Machine-learning estimates, not calculations

[estimated HSE06] diamond cubic Si (Fd-3m), As on Si's site next to interstitial Cu: complex binding energy (> 0 is attractive) for Fermi energy at the conduction band edge = 0.43 eV
[estimated HSE06] alpha-quartz SiO2, hydrogen-vacancy pair (H_i–V_O) (remark: shallow levels aren't counted): acceptor ionization energy (0/1-) = 5.58 eV